Estimates from a network trained on simulations:

We ran ML-r2SCAN+rVV10 on Co2MnGa(110) on Nb3Pt(100) (remark: this method failed a lab check) and found that its ideal work of separation is 4.29 J/m2.

When CaTi2O4(001) on Ag3PS4(100) is calculated with ML-r2SCAN+rVV10 (remark: this method failed a lab check), the ideal work of separation is 1.44 J/m2.

We ran ML-r2SCAN+rVV10 on Ti3SiC2(10-12) on ZrMo2O8(001) (remark: this method failed a lab check) and found that its ideal work of separation is 2.57 J/m2.

We ran ML-r2SCAN+rVV10 on Ta2B(101) on CuYS2(110) [I-42d] (remark: this method failed a lab check) and found that its ideal work of separation is 2.34 J/m2.

When hexagonal MoS2(0001) on trigonal GeO2(10-11) is calculated with ML-r2SCAN+rVV10 (remark: this method failed a lab check), the ideal work of separation is 0.28 J/m2.

We ran ML-r2SCAN+rVV10 on Fm-3m MgS(100) on I-42d AgAlTe2(110) (remark: this method failed a lab check) and found that its ideal work of separation is 0.30 J/m2.

We ran ML-r2SCAN+rVV10 on Pd2Si(0001) on Ga2AsP(112) [zincblende (110)] (remark: this method failed a lab check) and found that its ideal work of separation is 1.63 J/m2.

When SrAg5(10-10) on MgCl2(0001) is calculated with ML-r2SCAN+rVV10 (remark: this method failed a lab check), the ideal work of separation is 0.24 J/m2.

When TlInSe2(110) on MgCl2(0001) is calculated with ML-r2SCAN+rVV10 (remark: this method failed a lab check), the ideal work of separation is 0.18 J/m2.

When I-42d MgGeP2(001) on P63/mmc Ru(0001) is calculated with ML-r2SCAN+rVV10 (remark: this method failed a lab check), the ideal work of separation is 3.29 J/m2.

We ran ML-r2SCAN+rVV10 on Ag(100) on NiMnSb(110) (remark: this method failed a lab check) and found that its ideal work of separation is 2.01 J/m2.

We ran ML-r2SCAN+rVV10 on BaO(100) on MgSe(100) (remark: this method failed a lab check) and found that its ideal work of separation is 0.78 J/m2.